{"compound": "SeI3", "space_group": "C2/m", "method": "ML-r2SCAN+rVV10", "incompressibility [GPa]": 14}
{"compound": "Sn4GePCu(110) surface", "space_group": "I-4", "method": "ML-r2SCAN", "ionization energy [eV]": 4.7}
{"compound": "NiLu2I6Br2", "space_group": "P-3", "method": "ML-r2SCAN+U+rVV10", "valence-band hole effective mass [m0]": 1.4}
{"compound": "cubic CdTe(110)/orthorhombic Sr2Nb2O7(010) heterojunction", "method": "ML-r2SCAN+rVV10 with HSE06 band edges", "valence band step from Sr2Nb2O7 to CdTe [eV]": 2.5}
{"compound": "monolayer BiOBr on Au(110)", "method": "ML-r2SCAN+rVV10", "unrelaxed work of adhesion [J/m^2]": 0.5}
{"compound": "a-Zr0.96Si0.04O0.979N0.68", "method": "ML-r2SCAN+rVV10", "remark": "a learned potential made the glass", "energy of formation [eV/atom]": -2.8}
{"compound": "Na2HgI2Cl2", "space_group": "Fd-3m", "method": "ML-r2SCAN+rVV10", "electron effective mass m* [m0]": 0.4}
{"compound": "RuRh2Ga2(213) surface", "space_group": "I4/mmm", "method": "ML-r2SCAN", "γ_surf [J/m^2]": 2.0}